Wherever a method is named below, the value is a machine-learned estimate of what it would give, not a calculation or measurement. Some random noise has been added.

The predicted binding energy (neutral pair relative to its separate neutral parts, positive if bound) for the nearest-neighbour pair of the Ni_i defect and the Cu_i defect in Cu2O, using ML-predicted HSE06, is 0.7 eV.
ML-predicted r2SCAN | Pt(001) on rutile-type RuO2(101) with F at a coverage of 0.60 ML trapped beneath the film (remark: not checked against measurements) | separation energy per unit area (after relaxation, impurity kept on the side that minimizes the energy) | about 1.02 J/m²
Note that the ML-predicted r2SCAN relaxed separation work (lower of the values for leaving the impurity on the film or on the substrate) for the Pt(001)/WO3(010) (monoclinic tungsten trioxide structure) junction incorporating Zr impurities at 1.3e15 cm⁻² (remark: not checked against measurements) is 3.2 J/m².
In ML-predicted HSE06, the binding energy associated with a complex of an adsorbed S atom and a single Cr adatom at nearest-neighbour separation in monolayer MoTe2 (remark: all defects neutral) is 0.58 eV.
The pair binding energy (neutral charge states, negative if unbound) obtained with ML-predicted HSE06 for As at a site normally held by Zr and the Zr vacancy in adjacent positions in the ZrSiO4 lattice is about 4.0 eV.
Our ML-predicted HSE06 estimate of the pairing energy (isolated neutral defects minus neutral pair, positive if bound) for the nearest-neighbour configuration of Br substituting for C and Mo substituting for Si in SiC (F-43m) is 2.13 eV.
Turning to the complex formed when the Na_i defect joins a vacancy with one N on neighbouring lattice sites in Ge (Fd-3m), the ML-predicted HSE06 interstitial binding energy (relative to the existing neutral cluster and a distant neutral interstitial, positive if bound) amounts to 2.71 eV.
The ML-predicted r2SCAN+rVV10 data give the relaxed separation work for the W(110)/rock salt-type ZrC(110) boundary decorated with 3.2 atoms/nm² of N (remark: this method has passed no lab check, and failed one on pairs that react) as 4.35 J/m2.
In the ML-predicted r2SCAN+rVV10 description of Sn(100) on C49-type HfSi2(111) with a sheet density of 6.1e14 Ti atoms per cm² trapped beneath the film (remark: this method has passed no lab check, and failed one on pairs that react), the relaxed separation energy per unit area is about 2.64 J/m².
